Q: What does ML-DFT (r2SCAN) give for the RuY–a-SiO2 interface (remark: a learned potential made the glass; this method failed a lab check)?
A: The effective work function is 3.20 eV.

Q: What does ML-DFT (r2SCAN) give for the Ni3Ta–a-Al2O3 interface (remark: a learned potential made the glass; this method failed a lab check)?
A: The effective work function is 4.23 eV.

Q: What does ML-DFT (r2SCAN) give for largely disordered Ni3Zr on amorphous Al2O3 with 4.5 O/nm² between them (remark: a learned potential made the glass; this method failed a lab check)?
A: The effective work function is 4.17 eV.

Task: estimate the ML-DFT (r2SCAN) result for the crystalline MoNbN2–a-ZrO2 interface, interfacial oxygen 4.5 nm⁻² (remark: a learned potential made the glass; this method failed a lab check).
Answer: effective work function 4.81 eV